Predictions of a model fitted to DFT for real and hypothetical materials:

## tetragonal barium titanate (100)/rhombohedral sodium bismuthate (0001) heterojunction
ML-r2SCAN+rVV10 with HSE06 band edges results
Ev(BaTiO₃) - Ev(NaBiO₃): 1.5 eV

## cubic silicon (100)/cubic magnesium sulfide (100) heterojunction
ML-r2SCAN+rVV10 with HSE06 band edges results
Ev(Si) - Ev(MgS): 2.2 eV

## P3121 BiPO4(0001) on F-43m AlSb(110)
ML-r2SCAN+rVV10 with HSE06 band edges results
Ev(BiPO₄) - Ev(AlSb): -3.1 eV

## I4/mmm Ba2ZrO4(001) on P4/nmm AgLaOS(001)
ML-r2SCAN+rVV10 with HSE06 band edges results
Ev(Ba₂ZrO₄) - Ev(AgLaOS): -1.3 eV

## C2/m BaBiO3(10-1) on P-3m1 MgCl2(0001)
ML-r2SCAN+rVV10 with HSE06 band edges results
Ev(BaBiO₃) - Ev(MgCl₂): 4.3 eV

## β-TeO₃ (12-32)/zircon-type hafnium silicate (100) heterojunction
ML-r2SCAN+rVV10 with HSE06 band edges results
Ev(TeO₃) - Ev(HfSiO₄): -0.4 eV

## orthorhombic molybdenum trioxide (100)/α-Li₃N (10-10) heterojunction
ML-r2SCAN+rVV10 with HSE06 band edges results
Ev(MoO₃) - Ev(Li₃N): -2.4 eV

## Pnma CaTiO3(001) on Fm-3m YN(100)
ML-r2SCAN+rVV10 with HSE06 band edges results
Ev(CaTiO₃) - Ev(YN): -2.8 eV

## monoclinic Bi₂Se₃O₁₀ (110)/hexagonal indium nitride (0001)A heterojunction
ML-r2SCAN+rVV10 with HSE06 band edges results
Ev(Bi₂Se₃O₁₀) - Ev(InN): -1.3 eV

## orthorhombic lanthanum gallate (001)/cubic beryllium selenide (110) heterojunction
ML-r2SCAN+rVV10 with HSE06 band edges results
Ev(LaGaO₃) - Ev(BeSe): -2.9 eV

## ε-GaSe (0001)/hexagonal tungsten disulfide (0001) heterojunction
ML-r2SCAN+rVV10 with HSE06 band edges results
Ev(GaSe) - Ev(WS₂): 0.0 eV

## cubic strontium selenide (100)/cubic carbon (111) heterojunction, lattice match 2
ML-r2SCAN+rVV10 with HSE06 band edges results
Ev(SrSe) - Ev(C): -0.2 eV